We used a machine-learned model to estimate what the named method would give for every value below; these are not calculations or measurements. Some random noise has been added.

Our ML-HSE06 estimate of the defect binding energy (pair and separate parts all uncharged, positive means bound) for SiGe, ordered as zinc blende (the real alloy is random) containing Hf occupying one Ge site and H substituting for Si as nearest neighbours is about 2.2 eV.
The ML-HSE06 pairwise binding energy for the Nb_Ge substitutional defect paired with the Nb-on-Ge substitution at nearest-neighbour distance in SiGe, ordered as zinc blende (the real alloy is random) (remark: all defects neutral) is about 1.0 eV.
Note on a defect pair in wurtzite BeO with Si occupying one Be site next to S substituting for O (remark: all defects neutral): defect-pair binding energy with ML-HSE06 is 0.02 eV.
For the association energy (energy released on pairing, with all species neutral) for a pair of adjacent defects in Ge comprising substitutional Ag and H occupying one Ge site, the ML-HSE06 value is 1.58 eV.
The ML-HSE06 functional places the binding energy (drop in energy from two distant neutral defects to one neutral pair) for the nearest-neighbour configuration of one H atom in an interstitial position and a single Ta atom replacing Ge in SiGe, ordered as zinc blende (the real alloy is random) at 1.8 eV.
If ML-r2SCAN is used for the Sc interstitial at the boundary between Si(110) and a film of Pt3In (relaxed from COD 9009698) (remark: an idealized interface), the resulting best-site segregation energy (interface minus semiconductor interior) is -2.4 eV.
